Estimates for ideal, clean interfaces

tetragonal CoPt(001) grown on orthorhombic LaOS(110)
functional: ML-estimated r²SCAN+rVV10
remark: this method failed a lab check: work of separation
work of interfacial separation: 1.6 J/m2

cubic MgAu(100) grown on orthorhombic PdGe(111)
functional: ML-estimated r²SCAN+rVV10
work of interfacial separation: 2.4 J/m2

cubic Rb₂Se(111) grown on tetragonal Rb₂HgO₂(001)
functional: ML-estimated r²SCAN+rVV10
work of interfacial separation: 0.2 J/m2

P6222 NbGe2(10-11) on Fm-3m Pt(111)
functional: ML-estimated r²SCAN+rVV10
work of interfacial separation: 3.9 J/m2